Hf2SeS2 (Immm, #71) | ML-DFT (r2SCAN) | predicted energy band gap: 0.00 eV
Ba14Ca7Zn36 (P63/mmc) | ML-DFT (PBEsol) | predicted energy band gap: 0.00 eV
RbAsF6 (R-3, #148) | ML-DFT (r2SCAN) | predicted energy band gap: 6.72 eV
Dy9Se8F11 (P-3m1, #164) | ML-r2SCAN+rVV10 (remark: 4f levels left out) | predicted energy band gap: 2.06 eV
In16As7PN24 (P-3m1) | ML-DFT (r2SCAN) | predicted energy band gap: 0.33 eV
TiHf2Sc2B4C3 (P-6m2) | ML-DFT (r2SCAN) | predicted energy band gap: 0.00 eV
Ta3W12TcN24 (P-31m, #162) | ML-DFT (r2SCAN) | predicted energy band gap: 0.00 eV
MgWMo2N6 (P63/m, #176) | ML-DFT (r2SCAN) | predicted energy band gap: 0.64 eV